Learned estimates of DFT results for possibly hypothetical materials (not calculations).

FeBe4Ge (space group F-43m, #216), (110) surface | ML-DFT (r2SCAN) | surface energy: 1.7 J/m²
ZrNi2Si2 on diamond(111) | ML-DFT (r2SCAN) | interface energy: 3.2 J/m²
LaIn3Si4 (space group P3, #143) | ML-DFT (r2SCAN) | estimated band gap: 0.0 eV
ML GaTe on a Mg (10-10) electrode | ML-r²SCAN+rVV10 with HSE06 band edges (remark: this method failed a lab check) | electron barrier: 0.4 eV